Estimates, from a fitted model

Columns: ML-estimated microhardness [HV]; ML-estimated melting point [kelvin]; ML-estimated heat conductivity [W/mK]; ML-estimated volume per atom [Å^3]
Sm0.02Gd1.98O3, 793 2516 4.3 15.76
HoHAs, 470 1549 3.8 16.37
Ce2Ge2O7, 757 1904 3.1 13.77
FeCoLi, 240 1092 27 12.58
Ge0.8NiSi1.2, 855 1160 39 13.88
EuSnLiS3 (Pnma), 224 1160 1.1 22.7
B6Mn12Ho, 1518 1802 7.4 10.35
Co1.85Cr0.15FeGe, 619 1409 36 11.81
SnSiO4, 1218 1794 20 11.61
Ti0.56Al0.44N, 2586 2355 23 9.30
La0.69Gd0.31FeO3, 823 1924 3.6 12.10
In3TaO7, 881 2015 2.6 12.18
Ti1.99Co6.01B2, 1223 1604 10 10.53
Ce2B, 234 1140 11 22.7
Cu5Te4, 144 934 6.1 21.3
Co4SiC4, 1234 1502 10 9.19
HfTaGeMoRh, 870 2090 9 16.35
La10IrH3 (P63/mmc), 151 1156 4.9 28.2
Ca0.694La0.306Fe0.83Pd0.17As2, 495 1388 1.3 19.77
Ti0.3Er0.7C, 1134 2463 13 13.78
PrPt6, 405 2147 23 17.77
Mn5GeB2, 1075 1641 10 10.57
NaFeSi, 450 1155 6.9 17.45
B2Ir2O7, 2005 1534 22 9.21